# A fitted model's guesses (not calculations)

[ML-r2SCAN+rVV10] monolayer SnSe contacted by CoSi2(111): unrelaxed interfacial cleavage energy = 0.9 J/m2
[ML-r2SCAN+rVV10] monolayer WSSe (Se side down) contacted by Pd(111): unrelaxed interfacial cleavage energy = 1.2 J/m2
[ML-r2SCAN+rVV10] monolayer SnS2 on Ru(0001): unrelaxed interfacial cleavage energy = 6.3 J/m2
[ML-r2SCAN+rVV10] monolayer h-BN contacted by Ru(10-11): unrelaxed interfacial cleavage energy = 0.7 J/m2
[ML-r2SCAN+rVV10] monolayer Bi2Te3 contacted by Mg(0001): unrelaxed interfacial cleavage energy = 0.7 J/m2
[ML-r2SCAN+rVV10] monolayer BiOI contacted by NbN(100): unrelaxed interfacial cleavage energy = 0.7 J/m2
[ML-r2SCAN+rVV10] monolayer GeS contacted by CoSi2(110): unrelaxed interfacial cleavage energy = 1.8 J/m2
[ML-r2SCAN+rVV10] monolayer BiOBr contacted by V(100): unrelaxed interfacial cleavage energy = 1.3 J/m2
[ML-r2SCAN+rVV10] monolayer BiOCl contacted by NiAl(110): unrelaxed interfacial cleavage energy = 0.3 J/m2
[ML-r2SCAN+rVV10] monolayer MoSi2N4 contacted by Sc(10-10): unrelaxed interfacial cleavage energy = 0.5 J/m2
[ML-r2SCAN+rVV10] monolayer MoS2 contacted by Sb(01-12): unrelaxed interfacial cleavage energy = 0.4 J/m2
[ML-r2SCAN+rVV10] monolayer WS2 contacted by Y(10-10): unrelaxed interfacial cleavage energy = 1.8 J/m2
[ML-r2SCAN+rVV10] monolayer Bi2Se3 contacted by Ru(11-20): unrelaxed interfacial cleavage energy = 5.0 J/m2
[ML-r2SCAN+rVV10] monolayer GaS on ZrSiSe: unrelaxed interfacial cleavage energy = 0.2 J/m2
[ML-r2SCAN+rVV10] monolayer ZrS2 contacted by ZrSiSe: unrelaxed interfacial cleavage energy = 0.3 J/m2
[ML-r2SCAN+rVV10] monolayer MoSSe (S side down) contacted by Al(100): unrelaxed interfacial cleavage energy = 0.5 J/m2